A fitted model's guesses:

formula & theory & n-type SBH [eV] \\
\hline
Rh(111)/orthorhombic perovskite-type LaGaO$_{3}$(120) & ML-r²SCAN+rVV10 with HSE06 band edges & 2.77 \\